# Neural-network predictions for possibly hypothetical materials

According to an ML model of a dielectric-dependent hybrid + SOC, β-Al0.75In0.25GaO3/β-Al1.25In0.5Ga0.25O3 on β-Al0.5Ga1.5O3(010) (remark: this method failed a lab check) has a conduction band step from β-Al0.75In0.25GaO3 to β-Al1.25In0.5Ga0.25O3 of -0.2 eV.
At the ML-HSE06 hybrid DFT level, 53.6SiO2–37.2MgO–9.3Sc2O3 glass (mol%) (remark: a learned potential made the glass) shows an estimated E_g including tail states of 5.6 eV.
According to an ML model of a dielectric-dependent hybrid + SOC, the interface of β-Al0.5In0.25Ga1.25O3 with β-Al1.5In0.25Ga0.25O3 on β-Al0.5In0.5GaO3(010) (remark: this method failed a lab check) has a conduction band step from β-Al0.5In0.25Ga1.25O3 to β-Al1.5In0.25Ga0.25O3 of 0.7 eV.
According to ML-r2SCAN with HSE06 band edges, a substitutional B impurity at the C site (B_C) in KH26C23N9O10 (No. 31) (remark: further charges may be stable) has a charge-state transition level (1-/0) referenced to the VBM of 1.8 eV.
According to ML-HSE06 hybrid DFT, Ru2Cs4OCl10 (No. 61) has a low-frequency dielectric constant of 6.4.
At the ML-r2SCAN meta-GGA level, Mn3Al2N (P4132) shows an average linear thermal expansion coefficient at room temperature of 13 ×10⁻⁶ K⁻¹.
At the ML-r2SCAN+rVV10 level, Sb16S32Se35Te17 glass (remark: a learned potential made the glass) shows an energy of formation from the elements of 0.0 eV atom⁻¹.
According to ML-r2SCAN+rVV10 with HSE06 band edges, P63/mmc C(0001) on Pnma SrH2(011), fit 3 (remark: this method failed a lab check) has a Φ_Bn of 3.3 eV.
According to ML-r2SCAN+rVV10 with HSE06 band edges, a substitutional Ni impurity at the P site (Ni_P) in BaP (No. 189) (defect formation energy minimized over growth conditions) (remark: further charges may be stable) has a formation energy for E_F in the middle of the band gap of 2.0 eV.
According to ML-r2SCAN, without spin-orbit coupling, over all directions, ZrO5N2 (No. 44) has an electron effective mass m* of 3 mₑ.
At the ML-HSE06 + SOC level, the interface of InAs0.125P0.75Sb0.125 with InAsP (P fraction 0.5625) on AlSb(110) (remark: this method failed a lab check) shows a conduction band step from InAs0.125P0.75Sb0.125 to InAs0.4375P0.5625 of -0.1 eV.
According to ML-r2SCAN meta-GGA, the interchange of one Ca atom and one Ta atom in Ta4Ca5O15 (No. 165) (charge: 0) has a formation energy of a close antisite pair of 2.7 eV.